Machine-learning estimates, not calculations

At the estimated r²SCAN+rVV10 level, a film of V<sub>3</sub>Sb(100) on TaNi<sub>2</sub>(112) shows a work of interfacial separation of 4.03 J/m^2. According to estimated r²SCAN+rVV10, a film of LaOS(110) on lanthanum oxysulfide (0001) has a work of interfacial separation of 0.78 J/m^2. At the estimated r²SCAN+rVV10 level, a film of Ti<sub>2</sub>GaN(0001) on tantalum hemicarbide (0001) shows a work of interfacial separation of 5.82 J/m^2. At the estimated r²SCAN+rVV10 level, Fm-3m Au(100) on I-42d AgInTe2(001) (remark: this method failed a lab check: work of separation) shows a work of interfacial separation of 1.54 J/m^2. At the estimated r²SCAN+rVV10 level, a film of SrMg(110) on titanium dioxide (112) (I4<sub>1</sub>/amd) (remark: this method failed a lab check: work of separation) shows a work of interfacial separation of 1.51 J/m^2. According to estimated r²SCAN+rVV10, a film of HoHg(100) on yttrium sesquicarbide (100) has a work of interfacial separation of 2.77 J/m^2. According to estimated r²SCAN+rVV10, a film of potassium iodide (100) on RbLuO<sub>2</sub>(10-14) has a work of interfacial separation of 0.3 J/m^2. At the estimated r²SCAN+rVV10 level, a film of Ti<sub>5</sub>Se<sub>4</sub>(110) on calcium dialuminate (100) (remark: this method failed a lab check: work of separation) shows a work of interfacial separation of 0.7 J/m^2. At the estimated r²SCAN+rVV10 level, P6/mmm ZrB2(10-11) on R-3m RbSmSe2(10-14) (remark: this method failed a lab check: work of separation) shows a work of interfacial separation of 1.19 J/m^2. At the estimated r²SCAN+rVV10 level, a film of Sr<sub>2</sub>Nb<sub>5</sub>O<sub>9</sub>(001) on monoclinic zirconia(111) (remark: this method failed a lab check: work of separation) shows a work of interfacial separation of 1.33 J/m^2. According to estimated r²SCAN+rVV10, a film of praseodymium oxytelluride (101) on KErS<sub>2</sub>(0001) has a work of interfacial separation of 1.08 J/m^2. At the estimated r²SCAN+rVV10 level, Pnnm PtGe2(110) on P-6m2 MoP(10-11) shows a work of interfacial separation of 2.32 J/m^2. According to estimated r²SCAN+rVV10, a film of Hf<sub>3</sub>Al<sub>3</sub>C<sub>5</sub>(0001) on ThIr<sub>5</sub>(0001) has a work of interfacial separation of 4.28 J/m^2. At the estimated r²SCAN+rVV10 level, a film of chromium aluminum carbide (0001) on NbRuSb(110) (remark: this method failed a lab check: work of separation) shows a work of interfacial separation of 4.09 J/m^2. According to estimated r²SCAN+rVV10, a film of NdRhO<sub>3</sub>(011) on magnesium orthosilicate (100) has a work of interfacial separation of 2.06 J/m^2. At the estimated r²SCAN+rVV10 level, a film of dihafnium silicide (101) on Nb<sub>2</sub>AlC(0001) shows a work of interfacial separation of 4.12 J/m^2. At the estimated r²SCAN+rVV10 level, zinc(0001) on top of tin monoxide (001) (remark: this method failed a lab check: a work of adhesion's change between two substrates) shows a work of separation (WoS) of 0.41 J/m^2. At the estimated r²SCAN+rVV10 level, P63/mmc La(0001) on Cm ScAl3N4(010) [wurtzite (11-20)] (remark: this method failed a lab check: work of separation) shows a work of interfacial separation of 1.88 J/m^2. According to estimated r²SCAN+rVV10, a film of Pt<sub>2</sub>Ge(10-10) on NaInSe<sub>2</sub>(11-20) (remark: this method failed a lab check: work of separation) has a work of interfacial separation of 1.33 J/m^2. At the estimated r²SCAN+rVV10 level, a film of copper(100) on chromium sulfide bromide (001) (remark: this method failed a lab check: work of separation) shows a work of interfacial separation of 0.36 J/m^2. According to estimated r²SCAN+rVV10, P-6m2 NbN(10-11) on P-3m1 Zr5Te6(10-11) has a work of interfacial separation of 1.95 J/m^2. According to estimated r²SCAN+rVV10, Fm-3m Cu(100) on F-43m BeS(110) (remark: this method failed a lab check: work of separation) has a work of interfacial separation of 1 J/m^2. At the estimated r²SCAN+rVV10 level, a film of cubic cesium lead bromide (110) on InGaO<sub>3</sub>(0001) shows a work of interfacial separation of 0.57 J/m^2. According to estimated r²SCAN+rVV10, a film of indium(001) on lanthanum dihydride (111) has a work of interfacial separation of 1.42 J/m^2.